{"formula": "Ba2FeB6O12", "sg": "R-3", "case": "(0001) surface", "xc": "ML-r2SCAN+U", "surface energy γ [J/m²]": 0.46}
{"formula": "IrSb₂", "sg": "P2₁/c", "case": "point defect Ni_Sb, optimal growth conditions for forming the defect", "xc": "ML-r2SCAN with HSE06 band edges", "remark": "further charges may be stable", "defect formation energy at mid-gap [eV]": 2.27}
{"formula": "As₁₄Sb₉Te₃₅Se₄₂ glass", "xc": "ML-r2SCAN+D3", "remark": "a learned potential made the glass", "per-atom formation energy [eV atom⁻¹]": 0.02}
{"formula": "PtSb/H-terminated diamond(110) metal-semiconductor junction", "xc": "ML-r2SCAN with HSE06 band edges", "remark": "this method failed a lab check", "electron injection barrier [eV]": 4.91}
{"formula": "GaTiV₂P₂", "sg": "Amm2", "xc": "ML-DFT (r2SCAN)", "B0 [GPa]": 155}
{"formula": "FrH2", "sg": "C2/m", "xc": "ML-r2SCAN+rVV10", "hole effective mass [mₑ]": 1.28}
{"formula": "Au₂Ga/GaN(101̄0) metal-semiconductor junction", "xc": "ML-DFT (r2SCAN)", "interfacial energy σ [J/m²]": 0.88}
{"formula": "PaPO5", "sg": "Pbcm", "case": "(210) surface", "xc": "ML-DFT (r2SCAN)", "E_vac − E_VBM [eV]": 7.40}